Surrogate-model predictions

| Compound | Theory | Remark | Result |
|---|---|---|---|
| hexagonal ThNi₂ (101̄0)/tetragonal IrO₂ (100) interface | ML-predicted r2SCAN+rVV10 | - | separation work 4.6 J m⁻² |
| tetragonal CuAl₂ (110)/cubic Ni (100) interface | ML-predicted r2SCAN+rVV10 | - | separation work 4.5 J m⁻² |
| orthorhombic PtSi (101)/cubic ZrB₁₂ (110) interface | ML-predicted r2SCAN+rVV10 | - | separation work 3.1 J m⁻² |
| hexagonal TaSi₂ (101̄0)/cubic MgSe₂ (100) interface | ML-predicted r2SCAN+rVV10 | this method failed a lab check: work of separation | separation work 1.9 J m⁻² |
| Al(111) on BaSO4(100) (baryte structure) | ML-predicted r2SCAN+rVV10 | this method failed a lab check: a work of adhesion's change between two substrates | ideal work of separation (W_sep) 0.6 J m⁻² |
| F-43m ScNiSb(100) on Pm-3m BaSnO3(110) | ML-predicted r2SCAN+rVV10 | - | separation work 2.4 J m⁻² |
| rhombohedral Sb (0001)/cubic Nb₃Te (111) interface | ML-predicted r2SCAN+rVV10 | - | separation work 2.2 J m⁻² |
| Ca (001) in contact with tugarinovite-type MoO₂ (010) | ML-predicted r2SCAN+rVV10 | this method has passed no lab check, and failed one on pairs that react | ideal work of separation (W_sep) 2.6 J m⁻² |
| trigonal HfSe₂ (0001)/cubic LaN (100) interface | ML-predicted r2SCAN+rVV10 | - | separation work 0.7 J m⁻² |
| Na (110) in contact with Al-terminated 312 MAX-type Ti₃AlC₂ (0001) | ML-predicted r2SCAN+rVV10 | this method has passed no lab check, and failed one on pairs that react | ideal work of separation (W_sep) 1 J m⁻² |
| hexagonal SrPd₅ (0001)/cubic Ta (100) interface | ML-predicted r2SCAN+rVV10 | - | separation work 4.9 J m⁻² |
| trigonal Ta₂N (101̄0)/rhombohedral B (011̄2) interface | ML-predicted r2SCAN+rVV10 | this method failed a lab check: work of separation | separation work 4.7 J m⁻² |
| cubic Ni₃Si (111)/rhombohedral GeSb₂Te₄ (0001) interface | ML-predicted r2SCAN+rVV10 | this method failed a lab check: work of separation | separation work 1.3 J m⁻² |
| hexagonal LaSeF (0001)/tetragonal AlInP₂ (100) [zincblende (110)] interface | ML-predicted r2SCAN+rVV10 | - | separation work 1 J m⁻² |
| cubic Ir (100)/cubic SrTiO₃ (100) interface | ML-predicted r2SCAN+rVV10 | this method failed a lab check: work of separation | separation work 2.9 J m⁻² |
| orthorhombic Cu₃Al (001)/hexagonal CuI (101̄0) interface | ML-predicted r2SCAN+rVV10 | this method failed a lab check: work of separation | separation work 1.1 J m⁻² |
| Im-3m Li(110) on Fm-3m TaC(100) | ML-predicted r2SCAN+rVV10 | - | separation work 1.8 J m⁻² |
| hexagonal Hf (0001)/tetragonal NbAs (001) interface | ML-predicted r2SCAN+rVV10 | - | separation work 4.5 J m⁻² |
| cubic Fe₃Si (111)/cubic NiMnSb (111) interface | ML-predicted r2SCAN+rVV10 | - | separation work 4.6 J m⁻² |
| P42/mnm CrO2(110) on P63/mmc GaS(0001) | ML-predicted r2SCAN+rVV10 | this method failed a lab check: work of separation | separation work 0.5 J m⁻² |
| Ru (0001) in contact with CuAl2-type Ta₂B (101) | ML-predicted r2SCAN+rVV10 | this method has passed no lab check, and failed one on pairs that react | ideal work of separation (W_sep) 5.3 J m⁻² |
| cubic PdCu₃ (111)/trigonal MgO₂H₂ (0001) interface | ML-predicted r2SCAN+rVV10 | this method failed a lab check: work of separation | separation work 0.5 J m⁻² |
| hexagonal Sc₂O₂S (0001)/orthorhombic GdGaO₃ (110) interface | ML-predicted r2SCAN+rVV10 | - | separation work 1.2 J m⁻² |
| cubic Si (111)/orthorhombic YF₃ (101) interface | ML-predicted r2SCAN+rVV10 | - | separation work 0.9 J m⁻² |
| rhombohedral LaCuO₃ (101̄4)/orthorhombic HfSi (110) interface | ML-predicted r2SCAN+rVV10 | - | separation work 3.9 J m⁻² |
| Ce (111) in contact with tugarinovite-type MoO₂ (100) | ML-predicted r2SCAN+rVV10 | this method has passed no lab check, and failed one on pairs that react | ideal work of separation (W_sep) 2.9 J m⁻² |
| orthorhombic SrRuO₃ (010)/rhombohedral NaInS₂ (101̄4) interface | ML-predicted r2SCAN+rVV10 | this method failed a lab check: work of separation | separation work 1.7 J m⁻² |
| cubic LaPd₃ (110)/cubic HoTe (100) interface | ML-predicted r2SCAN+rVV10 | - | separation work 2.2 J m⁻² |
| Nb (110) in contact with δ-MoN-type MoN (101̄0) | ML-predicted r2SCAN+rVV10 | this method has passed no lab check, and failed one on pairs that react | ideal work of separation (W_sep) 4.2 J m⁻² |
| orthorhombic BaAg₂ (011)/orthorhombic LaOS (110) interface | ML-predicted r2SCAN+rVV10 | this method failed a lab check: work of separation | separation work 1.8 J m⁻² |
| P21/c Ba3P14(010) on Pnma SrZnO2(101) | ML-predicted r2SCAN+rVV10 | - | separation work 0.7 J m⁻² |
| P-3m1 PtTe2(0001) on Fd-3m LaRh2(111) | ML-predicted r2SCAN+rVV10 | - | separation work 1.8 J m⁻² |